Predictions of a model fitted to DFT for possibly hypothetical materials

ML-r²SCAN shifted to the HSE06 gap with spin–orbit coupling predicts that RaCa3AtH6N in P63/mmc has an ideal PCE at 0.5 μm absorber thickness (direct transitions only) of 4.1 %.
ML-r²SCAN shifted to the HSE06 gap predicts that Ba₂CaZn₃F₁₂ in R3̄m has an ideal PCE at 0.5 μm absorber thickness (direct transitions only) of 0.0 %.
ML-r²SCAN+U shifted to the HSE06 gap predicts that Rb₂PaF₆ in Fm3̄m has an ideal PCE at 0.5 μm absorber thickness (direct transitions only) of 0.3 %.
ML-r²SCAN+rVV10 shifted to the HSE06 gap gives CsGaP₂ in P2₁ an ideal PCE at 0.5 μm absorber thickness (direct transitions only) of 15.3 %.